MgIrSi (Pnma, no. 62); ML-DFT-r2SCAN; vibrational free energy (600 K): -112 meV/atom
TiCoPdGa (F-43m); ML-DFT-r2SCAN; vibrational free energy (600 K): -148 meV/atom
AlCu2 (Fd-3m, no. 227); ML-DFT-r2SCAN; vibrational free energy (600 K): -131 meV/atom
MgRh2Te2Se2 (C2/m, no. 12); ML-DFT-r2SCAN; vibrational free energy (600 K): -167 meV/atom